Neural-network predictions for known or invented materials (not simulated directly):

## TaLiO2F2 [C2/c, no. 15]
ML-DFT (r2SCAN) results
m_dh*: 9.0 m_0

## Na2CaY2Ni2F14 [Cc]
ML-r²SCAN+U results
m_dh*: 15.6 m_0

## C15H15Br2Ag2N3O3 [P-1, no. 2]
ML-r²SCAN+rVV10 results
m_dh*: 6.8 m_0

## Rb6H4Se [Cmcm]
ML-r²SCAN+rVV10 results
m_dh*: 7.5 m_0

## CsVOF3 [Pbam]
ML-r²SCAN+U results
m_dh*: 27.3 m_0

## USrLi2S4 [P2/m, no. 10]
ML-r²SCAN+rVV10 results
m_dh*: 3.06 m_0

## USe2O9 [P-1, no. 2]
ML-DFT (r2SCAN) results
m_dh*: 13.4 m_0

## PaBi2Tl2S6 [C2/m, no. 12]
ML-r²SCAN+rVV10 results
m_dh*: 15.0 m_0

## BaWF6 [R-3m]
ML-r²SCAN+U results
m_dh*: 17.0 m_0

## GaYO3 [P63cm, no. 185]
ML-DFT (r2SCAN) results
m_dh*: 8.4 m_0

## C10H14B2Cl4N2O4Bi [P-1, no. 2]
ML-r²SCAN+rVV10 results
m_dh*: 7.8 m_0

## C18H12FNO3 [P-1, no. 2]
ML-r²SCAN+rVV10 results
m_dh*: 8.5 m_0

## GaZn2LiO4 [Pmn21, no. 31]
ML-DFT (r2SCAN) results
m_dh*: 3.43 m_0

## AgRbCsP [I4/mmm, no. 139]
ML-r²SCAN+rVV10 results
m_dh*: 2.61 m_0

## Sr3La3(BO3)5 [P63mc]
ML-DFT (r2SCAN) results
m_dh*: 3.04 m_0

## InMg2CuTe4 [I-42m, no. 121]
ML-r²SCAN+rVV10 results
m_dh*: 1.98 m_0

## SiHf3O9 [Cc, no. 9]
ML-r²SCAN+U results
m_dh*: 8.9 m_0

## Cu3Zn2Sr6Ge5O21 [P-3m1, no. 164]
ML-DFT (r2SCAN) results
m_dh*: 5.7 m_0

## MoUSr2O6 [P21/c, no. 14]
ML-r²SCAN+U results
m_dh*: 6.2 m_0

## C9H8N3O5SCu [P21/m, no. 11]
ML-r²SCAN+rVV10 results
m_dh*: 8.6 m_0

## NaK3Rb4I8 [P2, no. 3]
ML-r²SCAN+rVV10 results
m_dh*: 4.2 m_0

## ZrCs2Sb2 [Ibam, no. 72]
ML-r²SCAN+rVV10 results
m_dh*: 0.91 m_0

## SrCaP2O7 [P-1, no. 2]
ML-r²SCAN+U results
m_dh*: 9.9 m_0

## Sr3As2O6 [I4/mmm, no. 139]
ML-DFT (r2SCAN) results
m_dh*: 1.36 m_0

## VTlOF3 [Pbam, no. 55]
ML-r²SCAN+U results
m_dh*: 19.8 m_0

## Sr4N2IF [R-3m, no. 166]
ML-DFT (r2SCAN) results
m_dh*: 25.3 m_0

## InNa2RbF6 [R3, no. 146]
ML-DFT (r2SCAN) results
m_dh*: 43 m_0

## Cs2HgO2 [I4/mmm]
ML-DFT (r2SCAN) results
m_dh*: 6.0 m_0

## Cr2BaK2O8 [R-3m, no. 166]
ML-DFT (r2SCAN) results
m_dh*: 7.4 m_0

## BaZrSi2O7 [C2]
ML-DFT (r2SCAN) results
m_dh*: 4.8 m_0

## Sr11Os4O24 [I41/a]
ML-DFT (r2SCAN) results
m_dh*: 12.7 m_0

## CrSe3 [P21/c, no. 14]
ML-r²SCAN+rVV10 results
m_dh*: 2.95 m_0